Learned estimates of DFT results for possibly hypothetical materials.

Task: estimate the ML-r²SCAN+rVV10 with HSE06 band edges result for the Si2N2O(010) (sinoite type)/Ca(111) interface.
Answer: Schottky barrier to the conduction band 3.21 eV

Q: What does ML-r²SCAN+rVV10 with HSE06 band edges give for the BaO-terminated BaSnO3(001) (cubic perovskite type)/Cu(001) interface?
A: The Schottky barrier to the conduction band is -0.26 eV.

Task: estimate the ML-r²SCAN+rVV10 with HSE06 band edges result for the C(110) (diamond structure)/AgMg(110) interface.
Answer: Schottky barrier to the conduction band 4.14 eV

Task: estimate the ML-r²SCAN+rVV10 with HSE06 band edges result for the Ca-terminated CaZrO3(010) (orthorhombic perovskite type)/Cr(110) interface.
Answer: Schottky barrier to the conduction band 1.34 eV

Task: estimate the ML-r²SCAN+rVV10 with HSE06 band edges result for the AlF3(01−12) (rhombohedral trifluoride type)/Sr(111) interface.
Answer: Schottky barrier to the conduction band 1.99 eV

Task: estimate the ML-r²SCAN+rVV10 with HSE06 band edges result for the BaWO4(001) (scheelite type)/Cu(111) interface.
Answer: Schottky barrier to the conduction band 2.13 eV

Task: estimate the ML-r²SCAN+rVV10 with HSE06 band edges result for Y(0001) on Y2O3(110) (bixbyite structure).
Answer: Schottky barrier to the conduction band 1.10 eV

Task: estimate the ML-r²SCAN+rVV10 with HSE06 band edges result for the SrO(001) (rock salt type)/CuZn(110) interface.
Answer: Schottky barrier to the conduction band 2.53 eV

Task: estimate the ML-r²SCAN+rVV10 with HSE06 band edges result for the YAlO3(001) (orthorhombic perovskite type)/Rh(001) interface.
Answer: Schottky barrier to the conduction band 3.89 eV

Task: estimate the ML-r²SCAN+rVV10 with HSE06 band edges result for the BaO-terminated BaZrO3(001) (cubic perovskite type)/Cd(0001) interface.
Answer: Schottky barrier to the conduction band 1.84 eV

Task: estimate the ML-r²SCAN+rVV10 with HSE06 band edges result for Re(0001) on La2SiO5(100) (X1 oxyorthosilicate structure).
Answer: Schottky barrier to the conduction band 2.53 eV

Q: What does ML-r²SCAN+rVV10 with HSE06 band edges give for Tl(0001) on AlF3(10−10) (rhombohedral trifluoride structure)?
A: The Schottky barrier to the conduction band is 1.51 eV.

Q: What does ML-r²SCAN+rVV10 with HSE06 band edges give for the LiYF4(101) (scheelite type)/Ag(111) interface?
A: The Schottky barrier to the conduction band is 4.19 eV.

Q: What does ML-r²SCAN+rVV10 with HSE06 band edges give for the AlPO4(10−12) (berlinite type)/Sn(100) interface?
A: The Schottky barrier to the conduction band is 2.65 eV.

Task: estimate the ML-r²SCAN+rVV10 with HSE06 band edges result for the YF3(001) (β-YF3 type)/Tl(0001) interface.
Answer: Schottky barrier to the conduction band 3.84 eV

Task: estimate the ML-r²SCAN+rVV10 with HSE06 band edges result for the AlN(10−10) (wurtzite type)/Bi(0001) interface.
Answer: Schottky barrier to the conduction band 3.20 eV

Task: estimate the ML-r²SCAN+rVV10 with HSE06 band edges result for the SnO2(100) (rutile type)/Rh(111) interface.
Answer: Schottky barrier to the conduction band 0.20 eV

Q: What does ML-r²SCAN+rVV10 with HSE06 band edges give for the Li2SiO3(100) (lithium metasilicate type)/TiAl(101) interface?
A: The Schottky barrier to the conduction band is 2.36 eV.

Q: What does ML-r²SCAN+rVV10 with HSE06 band edges give for the CaWO4(001) (scheelite type)/Cu(111) interface?
A: The Schottky barrier to the conduction band is 1.21 eV.

Task: estimate the ML-r²SCAN+rVV10 with HSE06 band edges result for the NaTaO3(010) (orthorhombic perovskite type)/Co(0001) interface.
Answer: Schottky barrier to the conduction band 0.40 eV

Q: What does ML-r²SCAN+rVV10 with HSE06 band edges give for the MgCO3(10−14) (calcite type)/AgMg(110) interface?
A: The Schottky barrier to the conduction band is 1.95 eV.

Task: estimate the ML-r²SCAN+rVV10 with HSE06 band edges result for Mo(110) on TeO2(100) (paratellurite structure).
Answer: Schottky barrier to the conduction band 1.99 eV

Q: What does ML-r²SCAN+rVV10 with HSE06 band edges give for the KBr(110) (rock salt type)/Cu(001) interface?
A: The Schottky barrier to the conduction band is 2.07 eV.

Q: What does ML-r²SCAN+rVV10 with HSE06 band edges give for Fe(110) on YAlO3(100) (orthorhombic perovskite structure)?
A: The Schottky barrier to the conduction band is 3.04 eV.

Q: What does ML-r²SCAN+rVV10 with HSE06 band edges give for Co(0001) on CaWO4(001) (scheelite structure)?
A: The Schottky barrier to the conduction band is 1.36 eV.

Q: What does ML-r²SCAN+rVV10 with HSE06 band edges give for the MgGa2O4(001) (spinel type)/Au(001) interface?
A: The Schottky barrier to the conduction band is 2.02 eV.

Task: estimate the ML-r²SCAN+rVV10 with HSE06 band edges result for Ce(001) on Na2O(111) (antifluorite structure).
Answer: Schottky barrier to the conduction band 0.90 eV

Task: estimate the ML-r²SCAN+rVV10 with HSE06 band edges result for the ZnO(11−20) (wurtzite type)/Ru(0001) interface.
Answer: Schottky barrier to the conduction band 0.18 eV

Task: estimate the ML-r²SCAN+rVV10 with HSE06 band edges result for the Si3N4(0001) (β-silicon nitride structure)/Bi(0001) interface.
Answer: Schottky barrier to the conduction band 3.78 eV

Task: estimate the ML-r²SCAN+rVV10 with HSE06 band edges result for the ZnAl2O4(001) (spinel type)/CoAl(110) interface.
Answer: Schottky barrier to the conduction band 2.46 eV

Q: What does ML-r²SCAN+rVV10 with HSE06 band edges give for the PbWO4(101) (scheelite type)/Tl(0001) interface?
A: The Schottky barrier to the conduction band is 1.55 eV.

Q: What does ML-r²SCAN+rVV10 with HSE06 band edges give for the HfGeO4(001) (scheelite type)/Sb(0001) interface?
A: The Schottky barrier to the conduction band is 1.89 eV.